Output of a DFT surrogate for known or invented materials (not first-principles results).

Crystal	Space group	Functional	Remark	Result
Dy<sub>3</sub>Co<sub>3</sub>Cu	Cmcm	ML-r2SCAN	-	plasma frequency 2.2 eV
In<sub>x</sub>Al<sub>1−x</sub>P (x = 0.6875)/In<sub>0.0625</sub>Al<sub>0.4375</sub>Ga<sub>0.5</sub>Sb heterostructure grown on GaAs(001)	-	ML-HSE06 with spin–orbit coupling	this method failed a lab check	electron barrier from the first layer into the second -0.2 eV